Surrogate-model predictions

Ti(0001) [P63/mmc]/Ba2ZrS4(001) [I4/mmm]
functional: estimated r²SCAN+rVV10
remark: this method failed a lab check: work of separation
work of separation: 1.8 J/m²

Mo2N(001) [I41/amd]/NdPdBi(100) [F-43m]
functional: estimated r²SCAN+rVV10
remark: this method failed a lab check: work of separation
work of separation: 2.1 J/m²